Estimated by a model fitted to DFT

Task: estimate the ML-predicted r2SCAN result for the +2 state of Cd_int in MgO (rock-salt).
Answer: migration enthalpy 1 eV

Task: estimate the surrogate r2SCAN result for interstitial Pd atoms with charge 0 in CaF2 (Fm-3m) (fluorite-type).
Answer: migration energy 0.77 eV

Q: What does ML-r2SCAN give for Hf_i [0] in orthorhombic Si2N2O?
A: The migration energy is 1.11 eV.

Task: estimate the ML-predicted r2SCAN result for Mo_int carrying total charge +4 in zinc-blende ZnSe.
Answer: migration barrier 1.49 eV